Learned estimates of DFT results for materials that may not exist (not calculations):

When CaAl2GeN4 [I-42m] is calculated with ML-DFT-r2SCAN, the magnitude of the hydrostatic piezoelectric coefficient d_h is 0.00 pC/N.
We ran ML-DFT-r2SCAN on GaLaMg2Pt [P4/mmm, No. 123] and found that its net magnetization is 0.000 μB per atom.
We ran ML-r2SCAN with HSE06 band edges on a silicon dopant on a platinum site in BaO5PtSm2 [P4/mbm, No. 127] (remark: further charges may be stable; 4f levels left out) and found that its donor level (+/0) below E_c is 1.75 eV.
When Cd(0001) on HfC(110) (rock salt structure) is calculated with ML-r2SCAN+rVV10 (remark: this method failed a lab check), the work of adhesion (lesser of the work of separation and twice the metal surface energy) is 0.94 J/m^2.
When LaPdSi4 [R3, No. 146] is calculated with ML-DFT-r2SCAN, the ħω_p,min is 2.31 eV.
We ran ML-DFT-r2SCAN on CuHf4Ni [Immm, No. 71] and found that its V/N is 18.2 Å³ per atom.
When KH4F5 [P41212] is calculated with ML-r2SCAN shifted to the HSE06 gap, the 589 nm absorption coefficient due to k-conserving transitions is 0.0 per μm.
We ran ML-DFT-r2SCAN on Rh4ZnGe2 [P4/mmm] and found that its elastic constant C11 is 334 GPa.
We ran ML-DFT-r2SCAN on Sm2O2S [P-3m1] (at 300 K) and found that its specific-heat-weighted anharmonic phonon linewidth in percent of frequency is 1.17.
When Ca5Mn6Mo [Pmmm, No. 47] is calculated with ML-DFT-r2SCAN, the Debye temperature (Θ_D) is 277 K.
When Cs5I2S3Sb [Pnnm, No. 58] is calculated with ML-r2SCAN shifted to the HSE06 gap, the photon energy at which the direct absorption coefficient reaches 10 μm⁻¹ is 3.70 eV.
When AsGa2Sr [P4mm, No. 99] is calculated with ML-r2SCAN+rVV10, the density of states at the Fermi level is 0.192 per eV per atom.